# Predictions of a model fitted to DFT for possibly hypothetical materials (not calculations)

With ML-r²SCAN+rVV10 with HSE06 band edges, we obtain for the CuBr (100)/Si (110) interface a ΔEv (CuBr relative to Si) of -0.28 eV.
Calculations on monolayer ZrS3 on Ti(0001) with ML-r²SCAN+rVV10 yield an unrelaxed interfacial cleavage energy of 6.47 J/m2.
Calculations on the Si0.8B0.2O1.9/4H-SiC interface with ML-r²SCAN with hybrid band edges (remark: a learned potential made the glass; this method failed a lab check) yield a conduction-band offset ΔEc (barrier for electrons) of 3.29 eV.
With ML-r²SCAN+D4, we obtain for Rb7I8 (Cm) a static dielectric constant ε0 of 5.81.